Machine-learning estimates, not calculations

Task: estimate the ML-r2SCAN+rVV10 result for Ir(001) on RuO2(101) (rutile structure) (remark: this method has passed no lab check, and failed one on pairs that react).
Answer: ideal work of separation (W_sep) 3.1 J/m²

Q: What does ML-r2SCAN+rVV10 give for Fd-3m LaRh2(111) on Cmcm ScGe2(010)?
A: The separation work is 3.18 J/m².

Q: What does ML-r2SCAN+rVV10 give for the orthorhombic Cr3C2 (101)/tetragonal AlGaAs2 (100) [zincblende (110)] interface (remark: this method failed a lab check: work of separation)?
A: The separation work is 2.5 J/m².

Q: What does ML-r2SCAN+rVV10 give for I41/a ZrGeO4(001) on Fm-3m ScN(100)?
A: The separation work is 1.44 J/m².